{"compound": "Hf3Be15SiSbRh4", "space_group": "Pmm2", "method": "ML-r2SCAN", "bulk over shear modulus": 1.43}
{"compound": "Ca2SiSe4", "space_group": "Ama2", "method": "ML-r2SCAN+rVV10", "bulk over shear modulus": 2.03}
{"compound": "SmNiGa3", "space_group": "Cmmm", "method": "ML-r2SCAN", "bulk over shear modulus": 1.65}
{"compound": "Sr5Al4Si6Ni5Ge4", "space_group": "Amm2", "method": "ML-r2SCAN", "bulk over shear modulus": 1.52}
{"compound": "MgMn3Ge2", "space_group": "P63/mmc", "method": "ML-r2SCAN", "bulk over shear modulus": 1.86}
{"compound": "CdIn2GaTe10Mo3", "space_group": "P21/c", "method": "ML-r2SCAN+rVV10", "bulk over shear modulus": 1.88}
{"compound": "CrMnAuSi", "space_group": "F-43m", "method": "ML-r2SCAN", "bulk over shear modulus": 4.42}
{"compound": "Zr9InCu4Si2Sn", "space_group": "Pm", "method": "ML-r2SCAN", "bulk over shear modulus": 2.17}